Task: estimate the ML-r²SCAN+rVV10 result for amorphous Sb53Se26Te21 (remark: a learned potential made the glass).
Answer: density (d) 5.73 g cm⁻³

Q: What does ML-r²SCAN with HSE06 band edges give for a RhPb2/SiGe(110) Schottky junction (remark: this method failed a lab check)?
A: The ΦBn is 0.76 eV.

Task: estimate the ML-r²SCAN with HSE06 band edges result for a Nb3Pt/ZnO(000-1) Schottky junction (remark: this method failed a lab check).
Answer: ΦBn 0.20 eV

Task: estimate the ML-r²SCAN with HSE06 band edges result for a v_O center in SrSnP2O8 (space group C2/c) (in the growth that favours it most) (remark: further charges may be stable).
Answer: formation energy ΔEf with the Fermi level at the center of the bandgap 1.56 eV

Q: What does ML-r²SCAN+rVV10 give for ScAlCO(01-12) covered by Al(111) (remark: this method failed a lab check)?
A: The work of separation per unit area is 1.32 J/m2.

Q: What does ML-r²SCAN+rVV10 give for C13H16N6S (space group P-1)?
A: The electron band mass is 6.4 m0.

Task: estimate the ML-r2SCAN result for MnPt6Ge (space group Amm2).
Answer: bare plasma frequency ωpl 3.85 eV

Q: What does ML-PBEsol give for Ir6NiCr (space group P4/mmm)?
A: The room-temperature resistivity is 14.6 uOhm cm.